# ML estimates for possibly hypothetical materials

We ran ML-r²SCAN on (Ti0.85Si0.15)O2 glass (remark: a learned potential made the glass) and found that its εs is 23.2.

When aluminum lanthanum zirconium oxide glass (Al0.75La0.18Zr0.07O1.535) is calculated with ML-r²SCAN (remark: a learned potential made the glass), the εs is 12.7.

When amorphous Hf73Ge11Ta9Si7 oxide is calculated with ML-r²SCAN (remark: a learned potential made the glass), the εs is 16.2.

We ran ML-r²SCAN on amorphous SnHfOx (Sn:Hf = 78:22) (remark: a learned potential made the glass) and found that its εs is 15.4.

When amorphous aluminum silicon boron oxynitride (Al0.48Si0.34B0.18O0.668N0.668) is calculated with ML-r²SCAN (remark: a learned potential made the glass), the εs is 7.9.

We ran ML-r²SCAN on Si-K-P-O glass (cation ratio Si:K:P = 78:18:4) (remark: a learned potential made the glass) and found that its εs is 4.90.

When Si22.2Ca19.7O45.9N12.2 glass is calculated with ML-r²SCAN (remark: a learned potential made the glass), the εs is 9.9.

We ran ML-r²SCAN on Si-Se-Ge-Lu glass (28 at.% Se, 24 at.% Ge and 18 at.% Lu, balance Si) (remark: a learned potential made the glass) and found that its εs is 16.6.

We ran ML-r²SCAN on Se-Sn-Te glass (38 at.% Sn and 14 at.% Te, balance Se) (remark: a learned potential made the glass) and found that its εs is 30.2.

When zinc zirconium tungsten titanium oxide glass (Zn0.43Zr0.26W0.25Ti0.06O1.82) is calculated with ML-r²SCAN (remark: a learned potential made the glass), the εs is 16.4.

We ran ML-r²SCAN on amorphous Te62Ti20Zn18 oxide (remark: a learned potential made the glass) and found that its εs is 21.1.

When boron silicon germanium phosphorus oxide glass (B0.31Si0.28Ge0.26P0.15O1.92) is calculated with ML-r²SCAN (remark: a learned potential made the glass), the εs is 4.46.

When Ge-Te-Se-As glass (27 at.% Te, 24 at.% Se and 14 at.% As, balance Ge) is calculated with ML-r²SCAN (remark: a learned potential made the glass), the εs is 18.1.

We ran ML-r²SCAN on Se-Sn-Ge glass (13 at.% Sn and 10 at.% Ge, balance Se) (remark: a learned potential made the glass) and found that its εs is 10.3.

When Si18.1Al12.8Y6.8O55.4N6.8 glass is calculated with ML-r²SCAN (remark: a learned potential made the glass), the εs is 8.2.

When hafnium aluminum yttrium silicon oxide glass (Hf0.32Al0.28Y0.2Si0.2O1.76) is calculated with ML-r²SCAN (remark: a learned potential made the glass), the εs is 12.6.

We ran ML-r²SCAN on tantalum yttrium titanium silicon oxide glass (Ta0.62Y0.21Ti0.11Si0.06O2.205) (remark: a learned potential made the glass) and found that its εs is 18.3.

When amorphous Mo78Mg22 oxide is calculated with ML-r²SCAN (remark: a learned potential made the glass), the εs is 11.5.

When amorphous Al56Si44 oxynitride with 12% N is calculated with ML-r²SCAN (remark: a learned potential made the glass), the εs is 6.86.

When silicon gallium hafnium oxide glass (Si0.53Ga0.37Hf0.1O1.815) is calculated with ML-r²SCAN (remark: a learned potential made the glass), the εs is 6.80.

When amorphous ZrTiSiGeOx (Zr:Ti:Si:Ge = 36:25:21:18) is calculated with ML-r²SCAN (remark: a learned potential made the glass), the εs is 14.2.

When Se-Ge glass (24 at.% Ge, balance Se) is calculated with ML-r²SCAN (remark: a learned potential made the glass), the εs is 7.7.

When tantalum hafnium niobium oxide glass (Ta0.64Hf0.26Nb0.1O2.37) is calculated with ML-r²SCAN (remark: a learned potential made the glass), the εs is 18.5.

When amorphous Ti84Na16 oxide is calculated with ML-r²SCAN (remark: a learned potential made the glass), the εs is 27.6.